Machine-learning estimates.

ML-r²SCAN predicts that the (11-2) face of CaGaTaO5 (space group No. 15) has a surface energy of 1.1 J m-2.
ML-r²SCAN gives TbMg2TaN4 (space group No. 31) (remark: without LO-TO splitting) a highest Γ-point phonon frequency of 831 cm-1.
ML-r²SCAN+D3 gives melt-quenched amorphous Ga15As35S50 (remark: a learned potential made the glass) an energy of formation (E_form) of -0.2 eV atom⁻¹.
ML-r²SCAN with HSE06's shift gives amorphous Si73Mo21Zn6 oxynitride with 45% N (remark: a learned potential made the glass; this method failed a lab check) a predicted Tauc optical gap of 3.5 eV.
ML-r²SCAN+rVV10 gives 1L WSi2N4 on a W(110) electrode an ideal work of separation (unrelaxed) of 0.4 J m-2.
ML-r²SCAN+rVV10 predicts that Cu3Al(001)/Bi2Se3(0001) (remark: this method failed a lab check) has a W_sep of 0.7 J m-2.
ML-r²SCAN gives Ba3Si8P14 (space group No. 176) an effective mass (holes) of 0.9 m_e.
ML-r²SCAN+rVV10 gives the (331) face of LaSb (space group No. 225) a workfunction of 3.5 eV.